Surrogate-model predictions for known or invented materials.

Calculations on Zn2Ga6Sc [C2/m, no. 12] with ML-r²SCAN yield an Im ε_inter at ħω = 1 eV of 73.

With ML-r²SCAN, we obtain for SrNi4B [P6/mmm, no. 191] an Im ε_inter at ħω = 1 eV of 36.9.

With ML-r²SCAN, we obtain for La2CoMg2 [C2/m, no. 12] an Im ε_inter at ħω = 1 eV of 37.9.

With ML-r²SCAN, we obtain for PtAgTl2 [P-3m1] an Im ε_inter at ħω = 1 eV of 30.4.

With ML-r²SCAN, we obtain for Nb3Mn [Immm] an Im ε_inter at ħω = 1 eV of 57.

Calculations on CsLa2HgBi2F16 [Cmmm, no. 65] with ML-r²SCAN yield an Im ε_inter at ħω = 1 eV of 0.228.

With ML-r²SCAN, we obtain for Ca2Pt4InBi3 [P-4m2, no. 115] an Im ε_inter at ħω = 1 eV of 26.5.

Calculations on NiV2Ir3 [C2/m, no. 12] with ML-r²SCAN yield an Im ε_inter at ħω = 1 eV of 59.

With ML-r²SCAN, we obtain for Sr2InSi [P2_1/m, no. 11] an Im ε_inter at ħω = 1 eV of 8.0.

With ML-r²SCAN, we obtain for NaSr6LaY8Ni2 [I4mm, no. 107] an Im ε_inter at ħω = 1 eV of 31.4.

With ML-r²SCAN, we obtain for ScMg2Pd2 [Cmmm, no. 65] an Im ε_inter at ħω = 1 eV of 28.2.

With ML-r²SCAN, we obtain for BaY3Mg2V8Ga6 [R3m, no. 160] an Im ε_inter at ħω = 1 eV of 28.3.

Calculations on RuAu2Zn2 [I4/mmm, no. 139] with ML-r²SCAN yield an Im ε_inter at ħω = 1 eV of 37.4.

Calculations on LaMgNi2Ga [I-4m2] with ML-r²SCAN yield an Im ε_inter at ħω = 1 eV of 35.1.

With ML-r²SCAN, we obtain for PdHf2Ir9 [P4/mmm] an Im ε_inter at ħω = 1 eV of 60.

Calculations on Ga6Co6Ni9P5Rh4 [C2, no. 5] with ML-r²SCAN yield an Im ε_inter at ħω = 1 eV of 38.8.